Within ML-r2SCAN, BeCu3AgP10 (Cm) is found to have an effective mass of electrons of 0.44 mₑ. HgMn3TiO8 (P1, No. 1) was studied in ML-r2SCAN+U, where its effective mass of electrons equals 2.44 mₑ. Li2AgOsCl8 (C2/m, No. 12) was studied in ML-r2SCAN, where its effective mass of electrons equals 2.69 mₑ. Within ML-r2SCAN, Cs2(OH)F (P21/m, No. 11) is found to have an effective mass of electrons of 0.46 mₑ. NH4LiPO3F (P21/c, No. 14) was studied in ML-r2SCAN+rVV10, where its effective mass of electrons equals 0.56 mₑ. B12MoWS12O12 (P1, No. 1) was studied in ML-r2SCAN+rVV10, where its effective mass of electrons equals 3.6 mₑ. LiBe3BO5 (R3, No. 146) was studied in ML-r2SCAN, where its effective mass of electrons equals 0.62 mₑ. RbCrBr3 (C2/c, No. 15) was studied in ML-r2SCAN+U+rVV10, where its effective mass of electrons equals 4.9 mₑ. Ca2Hf2BeSnN6 (I-42d, No. 122) was studied in ML-r2SCAN, where its effective mass of electrons equals 0.58 mₑ. CdSiN2 (Pna21, No. 33) was studied in ML-r2SCAN+rVV10, without spin-orbit coupling, over all directions, where its effective mass of electrons equals 0.31 mₑ. Within ML-r2SCAN, Hg3MoAs2H2O11 (P1, No. 1) is found to have an effective mass of electrons of 1.23 mₑ. Tl2RePb3Br12 (Pnma, No. 62) was studied in ML-r2SCAN+rVV10, where its effective mass of electrons equals 7.9 mₑ. Within ML-r2SCAN, MgCrO4 (P3121) is found to have an effective mass of electrons of 7.1 mₑ. Within ML-r2SCAN, GdAsP4 (P21/m) is found to have an effective mass of electrons of 0.48 mₑ. Within ML-r2SCAN, without spin-orbit coupling, over all directions, CaAs2O6 (R3m, No. 160) is found to have an effective mass of electrons of 0.43 mₑ. Within ML-r2SCAN, In2TeS (P3m1) is found to have an effective mass of electrons of 0.192 mₑ. Within ML-r2SCAN, K2TeH6 (P31c, No. 159) is found to have an effective mass of electrons of 0.78 mₑ. Within ML-r2SCAN, CsKSiO3 (C2/m, No. 12) is found to have an effective mass of electrons of 0.45 mₑ. Li3La5P2O14 (P21, No. 4) was studied in ML-r2SCAN, where its effective mass of electrons equals 3.9 mₑ. ScAl7Ta16O48 (Fmmm, No. 69) was studied in ML-r2SCAN, where its effective mass of electrons equals 2.56 mₑ. Sr2NbAlO6 (P-1, No. 2) was studied in ML-r2SCAN+U, where its effective mass of electrons equals 1.17 mₑ. Ba2HfGe3PbO12 (P21/c) was studied in ML-r2SCAN, where its effective mass of electrons equals 0.61 mₑ. Within ML-r2SCAN, LiRaRhF6 (P312, No. 149) is found to have an effective mass of electrons of 12.4 mₑ. Y2HfO4F2 (P-3m1, No. 164) was studied in ML-r2SCAN+rVV10, where its effective mass of electrons equals 1.15 mₑ. Within ML-r2SCAN, CdAl4O7 (C2/c) is found to have an effective mass of electrons of 0.42 mₑ. Within ML-r2SCAN, SrIrH4 (C2/c, No. 15) is found to have an effective mass of electrons of 0.72 mₑ. Cs2Cu2MnBr6 (C2/m) was studied in ML-r2SCAN+U+rVV10, where its effective mass of electrons equals 0.37 mₑ. CsPdRhF6 (P-6) was studied in ML-r2SCAN, where its effective mass of electrons equals 17.0 mₑ. Within ML-r2SCAN+rVV10, Si16H14Cl2N2 (P-1) is found to have an effective mass of electrons of 1.05 mₑ. Within ML-r2SCAN+rVV10, C10H10BrCrNO3 (P-1, No. 2) is found to have an effective mass of electrons of 11.4 mₑ. Within ML-r2SCAN+U+rVV10, Na3SrBr5 (I41/a, No. 88) is found to have an effective mass of electrons of 0.35 mₑ. Li2B6O9F2 (Cc, No. 9) was studied in ML-r2SCAN, where its effective mass of electrons equals 0.70 mₑ.